Estimates, from a fitted model

For each compound: ML-estimated room-temperature thermal conductivity [W/(m K)]; ML-estimated isotropic shear modulus [GPa]; ML-estimated melting point [kelvins]; ML-estimated bulk modulus [GPa]; ML-estimated heat of formation [eV per atom]
CrFPbSe3Sr: 0.78, 24.2, 1246, 44.9, -1.5
Eu2TiSi2O9: 3.2, 64, 1850, 137, -3.4
ErIn3Se6: 0.72, 19.5, 1279, 46.7, -1.0
Br3Rh [P321]: 1.8, 13.0, 692, 22.9, -0.59
B4Pt3Zr3: 13, 96, 2058, 229, -1.0
AsNiTm: 5.4, 60, 1766, 114, -1.1
Al5Fe3O12: 9, 98, 1907, 202, -2.8
Zr3Co3Bi4: 4.2, 55, 1471, 108, -0.43
AgBiBr6Rb2: 0.37, 8.2, 782, 23.4, -1.2
Ge7Sb: 4.5, 38.6, 752, 64, 0.04
O2ScSeY: 5.7, 55, 2146, 110, -3.4
Br3O9Y: 1.7, 19.2, 656, 37.0, -0.67
Sr4.7Ca0.3Sn2As6: 1.1, 26.9, 1449, 46.7, -1.0
InCeTe3: 0.66, 16.7, 1230, 38.7, -1.1
Co0.05Mg0.95SnN2Er0.02O0.03: 14, 76, 1817, 139, -0.56
MoSSb: 7.7, 49.8, 1454, 94, -0.51